These calculated values have been blurred a little, so none is exact.

Approximate r2SCAN puts the unrelaxed W<sub>ad</sub> for the interface between Ti<sub>3</sub>Ni and a-SiO<sub>2</sub> (remark: a learned potential made the glass) at 2.85 J m⁻².
The approximate HSE06 data give the binding energy (positive means attraction) for Al<sub>La</sub> (q = 0) + Hf<sub>La</sub> (q = +1) → (Al<sub>La</sub>–Hf<sub>La</sub>) (q = +1) for the Al-Hf pair (Al<sub>La</sub>–Hf<sub>La</sub>) in hexagonal La<sub>2</sub>O<sub>3</sub> (P-3m1) as 0.7 eV.
For the conduction band step from HfSe<sub>2</sub> to LaOCl for a vertical LaOCl/HfSe<sub>2</sub> heterostructure of monolayers, the approximate r2SCAN+rVV10 with HSE06 band edges value is about 2.2 eV.
Going by approximate HSE06, the binding energy (positive means attraction) for neutral pair from neutral constituents for Ca on Al's site next to Zr on Al's site in wurtzite AlN (P63mc) should be 4.10 eV.
Q: What is the approximate HSE06 solute segregation energy ΔE<sub>seg</sub> referenced to a bulk-like site in Ge for interstitial Cu at the Ge/Si(110) interface (sheet concentration of 1.59×10¹⁴ atoms/cm²) (remark: another sort of site lies lower)? A: about -0.24 eV.
We report the approximate r2SCAN (VASP, relaxed, force limit: 0.01) change in electron Schottky barrier height for the aluminum impurity occupying germanium site 3 in plane 5, surrounded by 3 Ge and 1 Si, at an amorphous Ti<sub>0.50</sub>(Si,Ge)0.50 contact on Si<sub>0.5</sub>Ge<sub>0.5</sub> (sample 9) as 1.10 eV.
Approximate r2SCAN+rVV10 with HSE06 band edges predicts the conduction band step from BaTiO<sub>3</sub> to BaTe for Fm-3m BaTe(100) on P4mm BaTiO3(100) to be about 1.51 eV.
Note that the approximate HSE06 site energy w.r.t. the main interface site (substitutional, bulk-like Si) for an interfacial N_Ge or N_Si defect in the Si<sub>0.5</sub>Ge<sub>0.5</sub>/Si(110) heterostructure (sheet concentration of 1.19×10¹⁴ atoms/cm²) (remark: another sort of site lies lower; the alloy is an ordered stand-in) is about 0.04 eV.
In approximate HSE06, the acceptor ionization energy (−/0) associated with the La-Y pair (La<sub>Zr</sub>–Y<sub>Zr</sub>) in zircon-type ZrSiO<sub>4</sub> is 0.44 eV.
With approximate HSE06, the interface segregation energy with respect to a bulk-like site in GaAs for In in place of Al or Ga at the interface of Al0.5Ga0.5As on GaAs(001) (1.56×10¹⁴ per cm²) is about -0.1 eV.
Approximate r2SCAN+rVV10 with HSE06 band edges | SrAgP (0001) [P6<sub>3</sub>/mmc] contacted by PtCoO<sub>2</sub> (0001) [R-3m] (remark: this method failed a lab check: a barrier's change between two metals on one substrate) | p-type SBH | -0.37 eV
This section concerns the C-Mg pair (C<sub>N</sub>–Mg<sub>Al</sub>) in wurtzite AlN, whose charge-state transition level (2−/−) referenced to the VBM in approximate r2SCAN is 2.8 eV.
The table lists the approximate r2SCAN peak energy of the highest guest-atom jump for the W–vacancy pair moving on the Hf sublattice in monoclinic HfO<sub>2</sub> (P2<sub>1</sub>/c, q = -2) (remark: The r2SCAN search in the smaller supercell gave a path whose top lies 0.2 eV above this path's highest saddle in that same cell) as about 3.15 eV.
The approximate r2SCAN number for the peak energy of the highest guest-atom jump of the Ru–vacancy pair moving on the Ti sublattice in C54 TiSi<sub>2</sub> (Fddd) is about 3.96 eV.
System: the Sc-Li pair (Sc<sub>Hf</sub>–Li<sub>i</sub>) in monoclinic HfO<sub>2</sub> (remark: some electrons of Sc_Hf–Li_i(-1) may be the host's own; some electrons of Li_i(-1) may be the host's own); functional: approximate HSE06; binding energy (positive means attraction) for Fermi energy at the conduction band edge: 0.03 eV.
According to approximate r2SCAN+rVV10 with HSE06 band edges, the valence band step from CdPSe<sub>3</sub> to HfNI for a vertical CdPSe<sub>3</sub>/HfNI heterostructure of monolayers (remark: this method failed a lab check: barrier for holes) equals about 1.19 eV.
Approximate r2SCAN+rVV10 with HSE06 band edges predicts the p-type SBH for PbSe (100) [Fm-3m] contacted by ZrN (100) [Fm-3m] (remark: this method failed a lab check: a barrier's change between two metals on one substrate) to be about 1.31 eV.
Going by approximate PBE0, the binding energy (positive means attraction) for Ge<sub>Si</sub> (q = 0) + Li<sub>i</sub> (q = -1) → (Ge<sub>Si</sub>–Li<sub>i</sub>) (q = -1) for Ge on Si's site next to interstitial Li in alpha-quartz SiO2 (P3221) (remark: the host may rearrange around Li_i(-1)) should be 2.76 eV.
